Machine-learning estimates for materials that may not exist.

We ran ML-DFT (r2SCAN) on Sr2WN3 (space group P-1) and found that its elastic constant C44 is 42 GPa.
When C16H11Cl4LiO6 (space group P-1) is calculated with ML-r²SCAN+rVV10 shifted to the HSE06 gap, the birefringence (λ = 589 nm) is 0.4.
We ran ML-DFT (r2SCAN) on SrGe(BO3)2 (space group R-3) (at a temperature of 300 K) and found that its lattice thermal conductivity at a grain size of 100 nm is 6 W/mK.
When a neutral yttrium monovacancy (V_Y) in Y3Al (space group P6_3/mmc) (under yttrium-rich conditions) is calculated with ML-DFT (r2SCAN), the ΔM_net is -2.6 μ_B.
We ran ML-r²SCAN+rVV10 with HSE06 band edges on magnesium on the copper site (Mg_Cu) in Cs3K2CuSb2 (space group R-3m) (at the chemical potential limit most favorable to the defect) (remark: further charges may be stable) and found that its formation energy at the VBM for charge state 0 is 1.4 eV.
When Hf2MnZn3 (space group R-3m) is calculated with ML-DFT (r2SCAN), the largest principal plasma frequency is 3.1 eV.
We ran ML-DFT (r2SCAN) on Ti2CoAl9 (space group P4/mmm) and found that its energy of formation including the spin-orbit interaction is -0.3 eV per atom.
When CaPtCu4 (space group P-6m2) is calculated with ML-DFT (r2SCAN), the elastic constant C12 is 86 GPa.